AlSb/AlAs0.3125Sb0.6875 interface, strained to GaSb (001) by ML-HSE06 with spin–orbit coupling (remark: this method failed a lab check) -> electron barrier from the first layer into the second -0.2 eV
amorphous Ti50Sb30Y20 oxide by an ML model of a learned potential -> density 4.6 g/cm³
single-layer SnO contacted by Ti3C2Cl2 by ML-r²SCAN+rVV10 -> unrelaxed work of separation 0.2 J/m²
Sr2Hf3O8 [C2/m, No. 12], interstitial Hf (Hf_i) by ML-r²SCAN with HSE06 band edges (remark: further charges may be stable) -> transition level above valence band (+1/0) 5.2 eV
Sc-Al-O-N glass (cation ratio Sc:Al = 73:27, N/(N+O) = 0.28) by ML-hybrid DFT (HSE06) (remark: a learned potential made the glass) -> estimated gap with tail states 3.8 eV
Ni2Si3O8 [P4_332, No. 212] by ML-TASK -> estimated band gap 3.0 eV
crystalline Ni3Ca on amorphous Al2O3 by ML-DFT (r2SCAN) (remark: a learned potential made the glass; this method failed a lab check) -> effective work function 3.6 eV
Pt6Ni2Sc [Pm-3n] by ML-DFT (r2SCAN) -> formation energy -0.5 eV/atom
Y7ThN8 [P4_332, No. 212], neutral vacant Y site (Va_Y), in the yttrium-rich limit by ML-DFT (r2SCAN) -> formation energy 4.7 eV
(10-10)-oriented Zr2RuGa3 surface [P6_3/mmc, No. 194] by ML-DFT (r2SCAN) -> work function 3.7 eV
Mg3Pd3In2 [Immm, No. 71] by ML-DFT (r2SCAN) -> shear modulus 31 GPa
Hf-Ba-Al-O-N glass (cation ratio Hf:Ba:Al = 60:35:5, N/(N+O) = 0.56) by ML-r²SCAN with HSE06's shift (remark: a learned potential made the glass; this method failed a lab check) -> estimated Tauc gap 3.0 eV
film of Sc3CoC4 on SiGe(110) by ML-DFT (r2SCAN) -> interface energy 0.3 J/m²
Ca3Ta on an a-Al2O3 substrate by ML-DFT (r2SCAN) (remark: a learned potential made the glass) -> unrelaxed work of separation 2.8 J/m²
NiZn3Po4 [P-43m, No. 215] by ML-DFT (r2SCAN) -> formation energy -0.1 eV/atom
Y2Fe9Co8 [I4_122, No. 98] by ML-DFT (r2SCAN) -> plasma frequency 3.6 eV